Surrogate-model predictions

o-HfO2 (Pca21), pair made of rhenium substituting for hafnium and carbon substituting for oxygen
functional: estimated HSE06 hybrid DFT
binding energy E_b (C_O^-2 + Re_Hf^-2 → (C_O–Re_Hf)^-4, > 0 is attractive): -0.01 eV

alpha-Al2O3, pair made of a chromium interstitial defect and sulfur substituting for oxygen
functional: ML-predicted HSE06 hybrid DFT
binding energy E_b (S_O^0 + Cr_i^+3 → (S_O–Cr_i)^+3, > 0 is attractive): 0.63 eV

diamond cubic Si (Fd-3m), Br on Si's site next to interstitial Ni
functional: ML-HSE06 hybrid DFT
binding energy E_b (Br_Si^+2 + Ni_i^0 → (Br_Si–Ni_i)^+2, > 0 is attractive): 0.12 eV

wurtzite GaN (P63mc), pair made of a lithium interstitial defect and oxygen substituting for nitrogen
functional: estimated HSE06 hybrid DFT
binding energy E_b (neutral defects, > 0 is attractive): -0.33 eV

zincite (OZn), pair made of a manganese interstitial defect and gallium substituting for zinc
functional: ML-HSE06 hybrid DFT
binding energy E_b (Ga_Zn^+1 + Mn_i^0 + e⁻ → (Ga_Zn–Mn_i)^0, > 0 is attractive): 0.09 eV

monoclinic Ga2O3, pair made of a nitrogen interstitial defect and zirconium substituting for gallium
functional: estimated HSE06 hybrid DFT
binding energy E_b (Zr_Ga^+1 + N_i^-1 → (Zr_Ga–N_i)^0, > 0 is attractive): 1.06 eV